# A fitted model's guesses

Crystal, Space group, System, Method, Remark, Result
Cs2Y2MgTiO10, Fmmm, at 300 K, ML-DFT-r2SCAN, -, κ_lat without phonon-isotope scattering 3.21 W/m·K
CaAl2S4, R-3m, -, ML-r²SCAN+rVV10, -, mean linear CTE at room temperature 8.3 ppm/°C
"amorphous Ta2O5–Ga2O3–Nb2O5 (71 mol% Ta2O5, 22 mol% Ga2O3, 7 mol% Nb2O5)", -, -, ML-r²SCAN with HSE06's shift, a learned potential made the glass; this method failed a lab check, predicted Tauc-plot optical bandgap 4.63 eV
KGe4O8(310) surface, "I4/m, #87", -, ML-DFT-r2SCAN, -, workfunction 4.80 eV